A fitted model's guesses (not calculations):

Sc8GaAs3Se4 (space group R3m) | ML-r2SCAN meta-GGA | ΔH_f: -1.6 eV/atom
Cu2Sc8Ti (space group C2/m, monoclinic) | ML-r2SCAN meta-GGA | shear modulus μ: 31 GPa